Calculated results with some random noise added

Calculations on Zn incorporated on the Al sublattice complexed with Zn incorporated on the Al sublattice in aluminum nitride (AlN) with approximate HSE06 yield a binding energy ((Zn_Al–Zn_Al)²⁻ from Zn_Al⁻ + Zn_Al⁻, positive = bound) of -0.56 eV.
Calculations on Zr incorporated on the Sc sublattice complexed with a Sc-site vacancy in cubic scandia (space group Ia-3, cubic) with approximate HSE06 yield a binding energy ((Zr_Sc–V_Sc)²⁻ from Zr_Sc⁺ + V_Sc³⁻, positive = bound) of 1.3 eV.
With approximate HSE06, we obtain for C incorporated on the O sublattice complexed with Y incorporated on the Hf sublattice in orthorhombic hafnia (HfO2) (space group Pca2_1, orthorhombic) a binding energy ((C_O–Y_Hf)⁰ from C_O⁺ + Y_Hf⁻, positive = bound) of 0.5 eV.
With approximate HSE06, we obtain for a Ge-site vacancy complexed with an interstitial H atom in α-quartz germania (remark: v_Ge–H_i(+1) can rearrange into a lower defect; v_Ge–H_i can rearrange into a lower defect; v_Ge can rearrange into a lower defect) a binding energy (Fermi level at the host's own trapped hole's level, positive = bound) of 1.81 eV.
Calculations on C incorporated on the O sublattice complexed with Y incorporated on the Zr sublattice in monoclinic HZO (HfZrO4) (space group Pc, monoclinic) (long-range-ordered alloy) with approximate HSE06 yield a binding energy ((C_O–Y_Zr)⁺ from C_O²⁺ + Y_Zr⁻, positive = bound) of 0.6 eV.
Calculations on Be incorporated on the B sublattice complexed with Be incorporated on the B sublattice in cubic boron arsenide with approximate HSE06 yield a binding energy (Fermi level at the valence band maximum, positive = bound) of 0.38 eV.
Calculations on F on C's site next to P on Si's site in 4H-SiC (space group P63mc) with approximate HSE06 yield a binding energy (Fermi level at the conduction band minimum, positive = bound) of 1.45 eV.
Calculations on Hf on Al's site next to Mg on Al's site in α-Al2O3 (space group R-3c) with approximate HSE06 yield a binding energy (neutral defects, positive = bound) of 6.63 eV.
Calculations on Cl incorporated on the O sublattice complexed with Na incorporated on the Zn sublattice in zinc(II) oxide (ZnO) with approximate HSE06 (remark: a level of Na_Zn may be missing) yield a binding energy ((Cl_O–Na_Zn)⁰ from Cl_O⁺ + Na_Zn⁻, positive = bound) of 0.85 eV.
Calculations on Li incorporated on the Ga sublattice complexed with Si incorporated on the Ga sublattice in beta-gallium(III) oxide with approximate HSE06 yield a binding energy ((Li_Ga–Si_Ga)⁰ from Li_Ga⁻ + Si_Ga⁺, positive = bound) of 0.87 eV.
With approximate HSE06, we obtain for C on N's site next to Ge on Ga's site in wurtzite GaN (space group P63mc) a binding energy (neutral defects, positive = bound) of 3.99 eV.
Calculations on substitutional Sn complexed with an interstitial O atom in germanium (Ge) with approximate HSE06 yield a binding energy (Fermi level at the conduction band minimum, positive = bound) of -0.3 eV.
Calculations on F incorporated on the O sublattice complexed with Zr incorporated on the Si sublattice in α-quartz silicon dioxide with approximate HSE06 yield a binding energy ((F_O–Zr_Si)⁻ from F_O⁻ + Zr_Si⁰, positive = bound) of 0.66 eV.
Calculations on C incorporated on the O sublattice complexed with F incorporated on the O sublattice in monoclinic zirconium dioxide with approximate HSE06 (remark: C_O–F_O(+7) may not be converged; C_O(+6) may not be converged) yield a binding energy (Fermi level at the host's own trapped hole's level, positive = bound) of -0.43 eV.
Calculations on Re incorporated on the W sublattice complexed with a Se-site vacancy in 2H-tungsten diselenide (space group P6_3/mmc, hexagonal) with approximate HSE06 (remark: the donor level of Re_W is probably too deep) yield a binding energy (Fermi level in the middle of the gap, positive = bound) of 0.55 eV.
Calculations on Mg on In's site next to Zr on In's site in bixbyite In2O3 (space group Ia-3) with approximate HSE06 yield a binding energy (neutral defects, positive = bound) of 2.59 eV.
With approximate HSE06, we obtain for substitutional Ga complexed with substitutional Pt in silicon (Si) a binding energy (neutral defects, positive = bound) of 1.17 eV.
Calculations on substitutional Mg complexed with a C self-interstitial in cubic diamond (carbon) with approximate HSE06 yield a binding energy ((Mg_C–C_i)²⁻ from Mg_C²⁻ + C_i⁰, positive = bound) of 2.3 eV.
With approximate HSE06, we obtain for B incorporated on the Si sublattice complexed with B incorporated on the Si sublattice in zincblende SiGe (long-range-ordered alloy) (remark: B_Si–B_Si(-2) can rearrange into a lower defect; B_Si(-1) can rearrange into a lower defect) a binding energy (neutral defects, positive = bound) of -0.21 eV.
With approximate HSE06, we obtain for O incorporated on the P sublattice complexed with a P-site vacancy in indium(III) phosphide (InP) (remark: the host may rearrange around O_P–v_P(+2)) a binding energy ((O_P–V_P)²⁺ from O_P⁺ + V_P⁺, positive = bound) of 0.21 eV.